Estimates only: a machine-learned model predicted what each named method would give, and no value below is a calculation or measurement. Some random noise has been added.

Turning to an interstitial sodium atom neighboring an interstitial platinum atom in zinc-blende SiGe (ordered arrangement of the alloy atoms), the ML-predicted HSE06 binding energy Eb for neutral defects (positive = bound) amounts to about 1.2 eV.
Q: What is the ML-predicted HSE06 complex binding energy for neutral pair from neutral constituents (energy cost of separating the pair) for a defect pair of the vanadium interstitial and Ru replacing Ge in zincblende SiGe (alloy with ordered site occupancy)? A: 2.0 eV.
Density functional theory with ML-predicted HSE06 puts the complex binding energy (positive if bound) for neutral defects for an aluminum–barium defect pair (Alᵢ–Ba_C) in cubic diamond (carbon) at 3.9 eV.
In this work, the relaxed work of adhesion for CuAu (101) on tetragonal zirconia-structured ZrO2 (001) with F at 10.1 atoms per nm² trapped beneath the film (remark: not checked against measurements) at the ML-predicted r2SCAN level is 1.19 J/m^2.
For a system consisting of the In (101)/YAlO3 (100) boundary decorated with Al at a dose of 9.6e14 cm^-2 (remark: this method failed a lab check: a work of adhesion's change between two substrates), the ML-predicted r²SCAN+rVV10 work of separation after relaxation is 1.2 J/m^2.
This section concerns the O_{i}-Zr_{La} associate in hexagonal lanthanum oxide, whose E_bind for neutral pair from neutral constituents (positive means attraction) in ML-predicted HSE06 is 4.1 eV.
With exchange and correlation described by ML-predicted r2SCAN, the relaxed separation work for ReB2 (11-20) coated with Sn (100), with an amount of F equivalent to 0.58 ML at the boundary (remark: not checked against measurements) is about 0.9 J/m^2.
Going by ML-predicted HSE06, the association energy (energy released on pairing, with all species neutral) for substitutional Ni on the Mo site and the Na_Mo substitutional defect in adjacent positions in the ML MoSe2 lattice should be about 0.5 eV.
Applied to the Ru_{i}-Al_{i} complex in InP, ML-predicted HSE06 gives the pair binding energy for neutral pair from neutral constituents (isolated defects minus complex) as 1.8 eV.
For the TiN (001)/PtSi (011) junction incorporating a sheet density of 6.0e14 H atoms per cm² (remark: this method has passed no lab check, and failed one on pairs that react), the relaxed work of separation (cost per unit area of detaching the film, with the impurity on the more favourable face) expected from ML-predicted r²SCAN+rVV10 is 0.3 J/m^2.
For the relaxed separation work (lower of the values for leaving the impurity on the film or on the substrate) for an interface holding 9.2 B atoms per square nanometre between Zn (0001) and SrMoO4 (001) (remark: not checked against measurements), the ML-predicted r2SCAN value is about 0.5 J/m^2.
At the ML-predicted HSE06 level, the binding energy of the complex for neutral defects (energy cost of separating the pair) for the V_Sb–Ru_Ga pair in gallium antimonide-I is 1.8 eV.
The entry for Cu (111)/B-terminated HfB2 (0001) with N at an areal density of 3.9 nm^-2 between film and substrate (remark: this method has passed no lab check, and failed one on pairs that react) records the ML-predicted r²SCAN+rVV10 interfacial work of separation (both surfaces relaxed, impurity retained by the one that binds it more strongly) as about 3.0 J/m^2.
Q: What is the ML-predicted HSE06 association energy (neutral pair from neutral constituents, isolated defects minus complex) for As on F's site next to Sb on F's site in CaF2 (Fm-3m)? A: about 3.02 eV.
Based on ML-predicted HSE06, the Eb (positive means attraction) for neutral defects for the selenium–zinc complex (Se_S–Zn_i) in tungstenite (S2W) (P63/mmc, no. 194) is estimated at 0.56 eV.
